Task: estimate the ML model of an independent-particle absorption spectrum (r2SCAN+rVV10, shifted to HSE06's gap) result for MgSnAs₂ [#122].
Answer: 589 nm birefringence 0.089

Q: What does ML-r2SCAN+U shifted to the HSE06 gap give for Gd₂HfO₅ [#63]?
A: The 589 nm birefringence is 0.037.

Task: estimate the ML-r2SCAN+rVV10 shifted to the HSE06 gap result for Cs4PdBr2Cl6F2 [P1].
Answer: 589 nm birefringence 0.68

Task: estimate the ML-r2SCAN+U shifted to the HSE06 gap result for RbMgFeF₆ [#74].
Answer: 589 nm birefringence 0.0182

Task: estimate the ML-r2SCAN shifted to the HSE06 gap result for KSr₂BiBr₈ [#54].
Answer: 589 nm birefringence 0.034

Task: estimate the ML-r2SCAN+rVV10 shifted to the HSE06 gap result for Li₂Y₂PaSe₆ [#12].
Answer: 589 nm birefringence 0.240

Q: What does ML-r2SCAN+U shifted to the HSE06 gap give for Ba₂CaCo₂O₆ [#166]?
A: The 589 nm birefringence is 0.201.

Q: What does ML-r2SCAN+rVV10 shifted to the HSE06 gap give for Cd₄Br₇ [#15]?
A: The 589 nm birefringence is 0.063.

Q: What does ML-r2SCAN+U shifted to the HSE06 gap give for Al(H₂VO₄)₃ [#182]?
A: The 589 nm birefringence is 0.097.

Task: estimate the ML-r2SCAN shifted to the HSE06 gap result for Na₆CdCeO₆ [#163].
Answer: 589 nm birefringence 0.048

Task: estimate the ML-r2SCAN+rVV10 shifted to the HSE06 gap result for Li2Ba3Cl8 [C2/m].
Answer: 589 nm birefringence 0.0209

Task: estimate the ML-r2SCAN shifted to the HSE06 gap result for CsBiCr2O8 [P-3].
Answer: 589 nm birefringence 0.036